Approximate values from a learned model for real and hypothetical materials:

1. amorphous SiO2/HfO2 gate stack with 50% Al–50% Yb oxide dipole layer: ML-r2SCAN (remark: a learned potential made the glass; this method failed a lab check; the HfO2 is largely crystalline) threshold voltage shift ΔVth -0.08 V
2. interface between YIr and GaN(10-10): ML-r²SCAN with HSE06 band edges (remark: this method failed a lab check) ΦBn 0.8 eV